- junction between ZnCdSe (68.75% Zn) and AlGaP (62.5% Al), strained to Zn$_{0.75}$Cd$_{0.25}$Se (001): ML-HSE06+SOC (remark: this method failed a lab check) conduction band step from Zn$_{0.6875}$Cd$_{0.3125}$Se to Al$_{0.625}$Ga$_{0.375}$P 0.13 eV
- In0.3125Al0.5625Ga0.125N/Al0.0625Ga0.9375N on GaN(10−10): ML-HSE06+SOC (remark: this method failed a lab check) conduction band step from In$_{0.3125}$Al$_{0.5625}$Ga$_{0.125}$N to Al$_{0.0625}$Ga$_{0.9375}$N 0.34 eV
- In0.5Ga0.5P/GaP on GaAs(001): ML-HSE06+SOC (remark: this method failed a lab check) conduction band step from In$_{0.5}$Ga$_{0.5}$P to GaP -0.16 eV
- junction between Ge and Al$_{0.4375}$Ga$_{0.5625}$As$_{0.75}$Sb$_{0.25}$, strained to GaAs (001): ML-HSE06+SOC (remark: this method failed a lab check) conduction band step from Ge to Al$_{0.4375}$Ga$_{0.5625}$As$_{0.75}$Sb$_{0.25}$ 0.26 eV
- In0.25Ga0.75N/In0.1875Al0.4375Ga0.375N on GaN(0001): ML-HSE06+SOC (remark: this method failed a lab check) conduction band step from In$_{0.25}$Ga$_{0.75}$N to In$_{0.1875}$Al$_{0.4375}$Ga$_{0.375}$N 0.63 eV
- Si/Si0.25Ge0.71875Sn0.03125 on Si0.875Sn0.125(001): ML-HSE06+SOC (remark: this method failed a lab check) conduction band step from Si to Si$_{0.25}$Ge$_{0.71875}$Sn$_{0.03125}$ 0.61 eV
- junction between SiSn (9.375% Sn) and Al$_{0.5}$Ga$_{0.5}$As$_{0.125}$Sb$_{0.875}$, strained to GaSb (001): ML-HSE06+SOC (remark: this method failed a lab check) conduction band step from Si$_{0.90625}$Sn$_{0.09375}$ to Al$_{0.5}$Ga$_{0.5}$As$_{0.125}$Sb$_{0.875}$ 1.13 eV
- junction between AlSb and In$_{0.875}$Ga$_{0.125}$As$_{0.125}$P$_{0.875}$, strained to InP (001): ML-HSE06+SOC (remark: this method failed a lab check) conduction band step from AlSb to In$_{0.875}$Ga$_{0.125}$As$_{0.125}$P$_{0.875}$ -0.61 eV